Estimates, from a fitted model

# ML-estimated cell parameter a [Å]; ML-estimated highest zone-centre phonon frequency [cm-1]; ML-estimated total thermal conductivity [W/(m K)]
MnO1.85F0.15 (#136) = 6.3 760 7.3
In5Co3 (#118) = 6.31 240 9.5
EuRu4Si12 (#204) = 7.9 470 5.7
AlGa3Pt4 (#123) = 4.94 310 18.0
TbNdV2O8 (I41/amd) = 7.3 890 6.5
CuIrPtS4 (#227) = 10.4 390 5.0
Ni0.92Mn0.08 (#225) = 6.24 300 75
Ba14Ge3In8 (#148) = 10.0 140 0.463
SmFe10Co2 (#139) = 8.5 330 17.3
YW2Si2 (#139) = 4.26 440 19.0
GdAu3 (#194) = 5.58 150 29.6
LiAgC2N2 (#163) = 5.77 2200 1.58
NbSe1.5S0.5 (P63/mmc) = 3.39 370 4.92
BaZrIn2O6 (#148) = 5.14 720 3.02
Zn0.99Fe0.01Se (F-43m) = 5.66 210 11.4
AgCrSnO4 (#227) = 9.0 740 3.37
MgK2 (#194) = 6.9 180 26.8
P5RhSb2 (#140) = 8.2 440 4.55
CaNiF4 (#140) = 5.36 510 3.49
DyInCo4 (#191) = 5.38 280 12.6
Li0.05Mg0.95 (#229) = 5.95 300 106
Nb0.97Ta0.03 (#229) = 3.28 220 45.8
CoCr1.9In0.1O4 (#227) = 8.5 690 7.8
Ti0.98Y0.02O2 (#141) = 3.88 700 9.1